Neural-network predictions for real and hypothetical materials

When Ho2Rh2In intermetallic (Cmmm) is calculated with ML-DFT (r2SCAN), the interband ε2 (3 eV) is 12.1.
When La3Y3Al8 intermetallic (Immm) is calculated with ML-DFT (r2SCAN), the rms Fermi velocity is 2.92 ×10⁵ m/s.